ML estimates for possibly hypothetical materials

orthorhombic AlInN₂ (010) [wurtzite (10-10)] covered by rhombohedral NaYS₂ (0001), fit 2 / ML-r2SCAN+rVV10 with HSE06 band edges / valence offset (film less substrate) 0.07 eV
ScNbO₄ (scandium niobate) (space group Pnc2), vanadium replacing scandium / ML-r2SCAN with HSE06 band edges (remark: further charges may be stable) / transition level above valence band (0/-1) 4.13 eV
LaAs5 (space group P21/m), (10-1) surface, from the bulk band edges / ML-HSE06 / ionization energy 4.55 eV
AsI3F6 (space group P-1) / ML-r2SCAN+rVV10 / mean electron effective mass 3.7 m_e
Pa₂O₄S (space group R3̄m) / ML-r2SCAN+U+rVV10 / bulk modulus 176 GPa
RaAl₂Se₄ (110) surface (space group I422), from the bulk band edges / ML-r2SCAN+rVV10 / ionization energy 4.55 eV
Al3In15Ga2As20 (space group P-43m) / ML-r2SCAN+rVV10 / mean linear thermal expansion at 300 K 5.1 ppm/K
LiSrAs (110) surface (space group Pnma) / ML-r²SCAN / ionization energy 3.43 eV